ML-DFT (r2SCAN) gives Na15C12Se2O (space group R-3m, no. 166) an absorption cross section per unit volume of a small sphere in water from 700 to 1350 nm of 9 μm²/μm³.

ML-DFT (r2SCAN) predicts that Sc12Ti4Te2As6S3O3 (space group Cmm2) has an absorption cross section per unit volume of a small sphere in water from 700 to 1350 nm of 7.8 μm²/μm³.

ML-DFT (r2SCAN) predicts that CsTi4S8 (space group R-3m, no. 166) has an absorption cross section per unit volume of a small sphere in water from 700 to 1350 nm of 3.7 μm²/μm³.

ML-DFT (r2SCAN) predicts that CaPtAl3 (space group I-42m, no. 121) has an absorption cross section per unit volume of a small sphere in water from 700 to 1350 nm of 4.8 μm²/μm³.

ML-DFT (r2SCAN) predicts that TiPd9In2 (space group C2/m, no. 12) has an absorption cross section per unit volume of a small sphere in water from 700 to 1350 nm of 3.3 μm²/μm³.

ML-DFT (r2SCAN) gives Y3Ag4Mg4 (space group Fmm2, no. 42) an absorption cross section per unit volume of a small sphere in water from 700 to 1350 nm of 4.8 μm²/μm³.

ML-DFT (r2SCAN) gives V2CuMo3Ru2 (space group P-1) an absorption cross section per unit volume of a small sphere in water from 700 to 1350 nm of 2.7 μm²/μm³.

ML-DFT (r2SCAN) predicts that Co3La (space group Pmm2, no. 25) has an absorption cross section per unit volume of a small sphere in water from 700 to 1350 nm of 4.2 μm²/μm³.